Crystal, Functional, Remark, Conduction band step from SrZr0.75Hf0.25O3 to Sr0.5Pb0.5HfO3 [eV]
interface of SrZr0.75Hf0.25O3 with Sr0.5Pb0.5HfO3 (substrate: PbZrO3(001)), an ML model of a dielectric-dependent hybrid + SOC, this method failed a lab check, -0.49